Estimates for ideal, clean interfaces

Task: estimate the estimated r2SCAN+rVV10 result for P63/mmc Co(0001) on P4/nmm ZrSiS(001).
Answer: interfacial work of separation 1.8 J/m2

Task: estimate the estimated r2SCAN+rVV10 result for R-3m KLaO2(10-14) on Fm-3m NaI(100).
Answer: interfacial work of separation 0.4 J/m2

Q: What does estimated r2SCAN+rVV10 give for cubic CdTe (111)A/rhombohedral Bi<sub>2</sub>Te<sub>3</sub> (0001)?
A: The interfacial work of separation is 0.3 J/m2.

Task: estimate the estimated r2SCAN+rVV10 result for cubic YAg (110)/orthorhombic BaPbO<sub>3</sub> (100) (remark: this method failed a lab check: work of separation).
Answer: interfacial work of separation 4.9 J/m2

Task: estimate the estimated r2SCAN+rVV10 result for cubic Cu (111)/orthorhombic Cs<sub>2</sub>P<sub>3</sub> (100) (remark: this method failed a lab check: work of separation).
Answer: interfacial work of separation 0.9 J/m2

Task: estimate the estimated r2SCAN+rVV10 result for hexagonal Nb<sub>2</sub>AlC (10-10)/trigonal SiO<sub>2</sub> (10-10) (remark: this method failed a lab check: work of separation).
Answer: interfacial work of separation 2 J/m2

Q: What does estimated r2SCAN+rVV10 give for cubic CoSi<sub>2</sub> (110)/rhombohedral TeO<sub>3</sub> (01-12) (remark: this method failed a lab check: work of separation)?
A: The interfacial work of separation is 4.4 J/m2.

Q: What does estimated r2SCAN+rVV10 give for cubic MgCu<sub>2</sub> (110)/cubic Ni<sub>3</sub>Si (110)?
A: The interfacial work of separation is 4.3 J/m2.

Task: estimate the estimated r2SCAN+rVV10 result for cubic YSe (100)/orthorhombic CoAsS (100) (remark: this method failed a lab check: work of separation).
Answer: interfacial work of separation 2.1 J/m2

Q: What does estimated r2SCAN+rVV10 give for orthorhombic Pd<sub>3</sub>Te<sub>2</sub> (110)/tetragonal IrO<sub>2</sub> (110)?
A: The interfacial work of separation is 1.9 J/m2.

Task: estimate the estimated r2SCAN+rVV10 result for rhombohedral KNdTe<sub>2</sub> (0001)/trigonal SrMg<sub>2</sub>As<sub>2</sub> (10-11).
Answer: interfacial work of separation 0.4 J/m2

Q: What does estimated r2SCAN+rVV10 give for NiAl (110) bonded to BaWO<sub>4</sub> (101) (remark: this method failed a lab check: a work of adhesion's change between two substrates)?
A: The interfacial work of separation is 0.5 J/m2.

Task: estimate the estimated r2SCAN+rVV10 result for hexagonal Cr<sub>2</sub>AlC (10-10)/tetragonal NaMgAs (101) (remark: this method failed a lab check: work of separation).
Answer: interfacial work of separation 1 J/m2

Task: estimate the estimated r2SCAN+rVV10 result for Cu (001) bonded to CoSi (001) (remark: this method has passed no lab check, and failed one on pairs that react).
Answer: interfacial work of separation 3.2 J/m2

Task: estimate the estimated r2SCAN+rVV10 result for cubic SrMg (100)/hexagonal Co (0001).
Answer: interfacial work of separation 2.5 J/m2

Task: estimate the estimated r2SCAN+rVV10 result for tetragonal WSi<sub>2</sub> (101)/rhombohedral CaCN<sub>2</sub> (01-12) (remark: this method failed a lab check: work of separation).
Answer: interfacial work of separation 0.6 J/m2

Q: What does estimated r2SCAN+rVV10 give for Ir (001) bonded to TiC (001) (remark: this method has passed no lab check, and failed one on pairs that react)?
A: The interfacial work of separation is 4 J/m2.

Task: estimate the estimated r2SCAN+rVV10 result for tetragonal Zr<sub>3</sub>Te (110)/tetragonal TiAl<sub>3</sub> (001).
Answer: interfacial work of separation 3.7 J/m2

Task: estimate the estimated r2SCAN+rVV10 result for hexagonal ZrNi<sub>3</sub> (10-11)/cubic YbHg (100).
Answer: interfacial work of separation 3.1 J/m2

Task: estimate the estimated r2SCAN+rVV10 result for orthorhombic Ir<sub>3</sub>Si<sub>4</sub> (100)/tetragonal Th<sub>2</sub>N<sub>2</sub>Te (101) (remark: this method failed a lab check: work of separation).
Answer: interfacial work of separation 1.7 J/m2

Task: estimate the estimated r2SCAN+rVV10 result for Pmn21 Cu2MgSiS4(010) on R-3m BaTiF6(11-20).
Answer: interfacial work of separation 0.2 J/m2

Task: estimate the estimated r2SCAN+rVV10 result for tetragonal SrS<sub>2</sub> (112)/cubic NdPdBi (110).
Answer: interfacial work of separation 1.3 J/m2

Task: estimate the estimated r2SCAN+rVV10 result for Pnnm CuSe2(010) on R-3m NaInSe2(10-11) (remark: this method failed a lab check: work of separation).
Answer: interfacial work of separation 0.3 J/m2

Q: What does estimated r2SCAN+rVV10 give for AgMg(110) on Al-ended Nb2AlC(0001) (211 MAX structure) (remark: this method has passed no lab check, and failed one on pairs that react)?
A: The interfacial work of separation is 2.4 J/m2.

Q: What does estimated r2SCAN+rVV10 give for cubic AuZn (100)/hexagonal BN (0001) (remark: this method failed a lab check: work of separation)?
A: The interfacial work of separation is 0.5 J/m2.

Task: estimate the estimated r2SCAN+rVV10 result for cubic BaNbO<sub>3</sub> (100)/cubic ZnGa<sub>2</sub>O<sub>4</sub> (100) (remark: this method failed a lab check: work of separation).
Answer: interfacial work of separation 3.1 J/m2

Q: What does estimated r2SCAN+rVV10 give for hexagonal CaIn<sub>2</sub>P<sub>2</sub> (10-10)/orthorhombic BaMgF<sub>4</sub> (010)?
A: The interfacial work of separation is 0.4 J/m2.

Task: estimate the estimated r2SCAN+rVV10 result for orthorhombic Y<sub>3</sub>TaO<sub>7</sub> (100)/orthorhombic K<sub>2</sub>PtS<sub>2</sub> (001).
Answer: interfacial work of separation 1.3 J/m2

Task: estimate the estimated r2SCAN+rVV10 result for hexagonal Nb<sub>2</sub>GaC (0001)/tetragonal Co<sub>2</sub>B (110).
Answer: interfacial work of separation 5.2 J/m2

Q: What does estimated r2SCAN+rVV10 give for tetragonal BaHCl (101)/tetragonal TlInTe<sub>2</sub> (110)?
A: The interfacial work of separation is 0.5 J/m2.

Q: What does estimated r2SCAN+rVV10 give for tetragonal Nb<sub>5</sub>Ge<sub>3</sub> (110)/hexagonal YSi<sub>2</sub> (11-20)?
A: The interfacial work of separation is 2.9 J/m2.

Task: estimate the estimated r2SCAN+rVV10 result for tetragonal Zr<sub>3</sub>Te (110)/orthorhombic Sr<sub>2</sub>Ta<sub>2</sub>O<sub>7</sub> (010) (remark: this method failed a lab check: work of separation).
Answer: interfacial work of separation 1.6 J/m2